Machine-learning estimates, not calculations

formula & space group & case & theory & remark & result \\
\hline
monoclinic HfO2 & P21/c & Fe on Hf's site next to interstitial F & ML-estimated HSE & - & E$_b$ for Fermi level in the middle of the gap (positive if bound) -0.05 eV \\
4H-CSi & P6$_3$mc & nearest-neighbor B$_{C}$–Hf$_{C}$ pair & ML-predicted HSE & shallow levels aren't counted & (+/2+) level relative to the valence band maximum 0.48 eV \\